Estimates from a network trained on simulations (not simulated directly)

| formula | symmetry | case | method | surface energy [J/m²] |
|---|---|---|---|---|
| Cs4Rb3KBr8 | R-3m | (10-14) surface | ML-r2SCAN+rVV10 | 0.21 |
| Ba4ZrSn3Si12O36 | #149 | (11-22)-oriented surface | ML-DFT (r2SCAN) | 1.33 |
| Ga4SiS4 | Pa-3 | (111) surface | ML-DFT (r2SCAN) | 0.71 |
| Zr2Al | #140 | (1 1 0)-oriented surface | ML-DFT (r2SCAN) | 1.94 |